Machine-learning estimates, not calculations

Task: estimate the ML-estimated r2SCAN+rVV10 result for Im-3m W(110) on Fm-3m LiI(111) (remark: this method failed a lab check: work of separation).
Answer: W_sep 0.51 J/m2

Q: What does ML-estimated r2SCAN+rVV10 give for a film of hexagonal tungsten mononitride (10-10) on orthorhombic ruthenium diboride (110)?
A: The W_sep is 2.2 J/m2.

Q: What does ML-estimated r2SCAN+rVV10 give for a film of tetragonal tin(101) on cubic yttrium dihydride (111)?
A: The W_sep is 1.38 J/m2.

Q: What does ML-estimated r2SCAN+rVV10 give for a film of tetragonal tin dioxide (110) on cubic rubidium auride (110)?
A: The W_sep is 1.24 J/m2.

Task: estimate the ML-estimated r2SCAN+rVV10 result for a film of fcc gold(100) on orthorhombic Bi2TeO5(100) (remark: this method failed a lab check: work of separation).
Answer: W_sep 0.64 J/m2

Q: What does ML-estimated r2SCAN+rVV10 give for Pm-3m ScAl3(100) on Pa-3 PdSb2(100)?
A: The W_sep is 1.7 J/m2.

Q: What does ML-estimated r2SCAN+rVV10 give for a film of tetragonal SrTiN2(001) on orthorhombic perovskite sodium magnesium fluoride (001)?
A: The W_sep is 0.57 J/m2.

Task: estimate the ML-estimated r2SCAN+rVV10 result for Pmmn TaNi3(010) on P4/mmm MnPt(110).
Answer: W_sep 4.31 J/m2

Q: What does ML-estimated r2SCAN+rVV10 give for a film of rock-salt mercury polonide (100) on tetragonal K2HgO2(001) (remark: this method failed a lab check: work of separation)?
A: The W_sep is 0.45 J/m2.

Q: What does ML-estimated r2SCAN+rVV10 give for a film of orthorhombic Hf3AlN(021) on hexagonal zinc oxide (10-10) (remark: this method failed a lab check: work of separation)?
A: The W_sep is 2.89 J/m2.

Task: estimate the ML-estimated r2SCAN+rVV10 result for a film of L12 trinickel silicide (110) on fcc gold(110).
Answer: W_sep 3.45 J/m2

Q: What does ML-estimated r2SCAN+rVV10 give for a film of rock-salt indium monotelluride (110) on cubic calcium telluride (100) (remark: this method failed a lab check: work of separation)?
A: The W_sep is 0.42 J/m2.

Q: What does ML-estimated r2SCAN+rVV10 give for I4/mcm CuAl2(110) on P-62m CaAgAs(10-10) (remark: this method failed a lab check: work of separation)?
A: The W_sep is 1.89 J/m2.

Task: estimate the ML-estimated r2SCAN+rVV10 result for pseudobrookite-type tantalum(V) nitride (011) covered by ruthenium(0001) (remark: this method failed its lab check).
Answer: W_sep 2.14 J/m2

Q: What does ML-estimated r2SCAN+rVV10 give for a film of orthorhombic potassium aurate (001) on double perovskite tricalcium tungstate (010)?
A: The W_sep is 0.33 J/m2.

Task: estimate the ML-estimated r2SCAN+rVV10 result for a film of cubic sodium chloride (110) on orthorhombic La2TiO5(001).
Answer: W_sep 0.83 J/m2

Q: What does ML-estimated r2SCAN+rVV10 give for a film of orthorhombic barium magnesium fluoride (010) on tetragonal lanthanum oxytelluride (103)?
A: The W_sep is 0.63 J/m2.

Task: estimate the ML-estimated r2SCAN+rVV10 result for a film of tetragonal FeNi(101) on α-ThSiO4(110) (remark: this method failed a lab check: work of separation).
Answer: W_sep 1.23 J/m2

Task: estimate the ML-estimated r2SCAN+rVV10 result for a film of hexagonal magnesium(0001) on hexagonal lead iodide (0001) (remark: this method failed a lab check: work of separation).
Answer: W_sep 0.17 J/m2

Q: What does ML-estimated r2SCAN+rVV10 give for Pm-3m NdB6(111) on P63/mmc Re(0001)?
A: The W_sep is 3.27 J/m2.

Q: What does ML-estimated r2SCAN+rVV10 give for a film of cubic TiRu(111) on rhombohedral gallium oxide (01-12) (remark: this method failed a lab check: work of separation)?
A: The W_sep is 3.17 J/m2.

Q: What does ML-estimated r2SCAN+rVV10 give for a film of cubic V3Sb(110) on orthorhombic GeAsSe(001) (remark: this method failed a lab check: work of separation)?
A: The W_sep is 3.52 J/m2.

Task: estimate the ML-estimated r2SCAN+rVV10 result for a film of cubic YMg(111) on hexagonal molybdenum ditelluride (0001) (remark: this method failed a lab check: work of separation).
Answer: W_sep 1.11 J/m2

Task: estimate the ML-estimated r2SCAN+rVV10 result for Fm-3m TiN(100) on Cmme Pb2OClF(010) (remark: this method failed a lab check: work of separation).
Answer: W_sep 0.52 J/m2

Task: estimate the ML-estimated r2SCAN+rVV10 result for W(110) on PdCoO2(01−12) (delafossite structure) (remark: this method has passed no lab check, and failed one on pairs that react).
Answer: W_sep 3.6 J/m2

Task: estimate the ML-estimated r2SCAN+rVV10 result for a film of cubic lanthanum dihydride (111) on cubic TbHg(110).
Answer: W_sep 1.64 J/m2

Task: estimate the ML-estimated r2SCAN+rVV10 result for P63/mmc Ti(10-10) on P63/mmc InGaO3(0001) (remark: this method failed a lab check: work of separation).
Answer: W_sep 5 J/m2

Task: estimate the ML-estimated r2SCAN+rVV10 result for rock salt-type tantalum carbide (001) covered by potassium(110) (remark: this method has passed no lab check, and failed one on pairs that react).
Answer: W_sep 0.78 J/m2

Task: estimate the ML-estimated r2SCAN+rVV10 result for Pnnm Zr2Se(010) on P21212 Pd7Se4(110).
Answer: W_sep 3.18 J/m2

Q: What does ML-estimated r2SCAN+rVV10 give for a film of hexagonal carbon(0001) on rhombohedral MgAl2Se4(0001) (remark: this method failed a lab check: work of separation)?
A: The W_sep is 0.26 J/m2.

Q: What does ML-estimated r2SCAN+rVV10 give for Fm-3m Cu(111) on P63mc PbI2(0001) [4H polytype] (remark: this method failed a lab check: work of separation)?
A: The W_sep is 0.43 J/m2.

Task: estimate the ML-estimated r2SCAN+rVV10 result for a film of orthorhombic V3B4(001) on cubic cadmium telluride (100) (remark: this method failed a lab check: work of separation).
Answer: W_sep 1.95 J/m2